Surrogate-model predictions

According to estimated HSE06, the P-vacancy pair (P(O)–Va(Hf)) in monoclinic hafnium oxide has a pairing energy for P(O)^{3+} + Va(Hf)^{4-} → (P(O)-Va(Hf))^{-} (energy cost of separating the pair) of 5.5 eV.

According to ML-predicted HSE06, the B-F pair (B(C)–F(C)) in 4H-silicon carbide has a pairing energy for EF at the CBM (energy cost of separating the pair) of 0.6 eV.